The following values are all machine-learning estimates of the named functional's results, rather than calculations or measurements. Some random noise has been added.

Checked the ML-estimated HSE06 hybrid DFT trapping energy (energy released when the neutral cluster binds one more neutral interstitial) for the Cr interstitial held at the vacancy-dopant cluster Bi2V in diamond-cubic Ge (Fd-3m) and got about 1.85 eV.
Using ML-estimated HSE06 hybrid DFT, we find that the vacancy-dopant cluster binding energy (amount by which the neutral cluster lies below all its isolated neutral parts) for a single Sn2Se2V defect in diamond cubic Si (Fd-3m) is 7.2 eV.
System: the Li interstitial bound to the B3V complex in diamond-cubic Ge (Fd-3m) (remark: all defects neutral); functional: ML-estimated HSE06 hybrid DFT; stepwise interstitial binding energy: 2.4 eV.
The ML-estimated HSE06 hybrid DFT number for the pairing energy for neutral defects (energy cost of separating the pair) of the Nb_i–Ag_i pair in diamond cubic silicon is 0.7 eV.
For a system consisting of Sb on Ge's site next to Sn on Si's site in zinc-blende SiGe (F-43m, an ordered alloy), the ML-estimated HSE06 hybrid DFT binding energy for neutral pair from neutral constituents (energy cost of separating the pair) is 0.64 eV.
For the complex formed by an Y substitutional on Si and a Re substitutional on Ge (Y(Si)–Re(Ge)) in zinc-blende Si0.5Ge0.5 (F-43m, alloy in an ordered configuration), ML-estimated HSE06 hybrid DFT gives the binding energy (positive if they attract) (between neutral defects) as about 1.60 eV.
The short answer is that the ML-estimated HSE06 hybrid DFT binding energy of the complex for neutral defects (isolated defects minus complex) for Li on a lattice site adjacent to Pt on a lattice site (Li_Si–Pt_Si) in elemental silicon-I is 1.2 eV.
Property: pairing energy (neutral pair from neutral constituents, positive if bound); system: an As–Na defect pair (As_Si–Na_i) in zinc-blende SiGe (F-43m, ordered alloy phase); ML-estimated HSE06 hybrid DFT value: 0.2 eV.
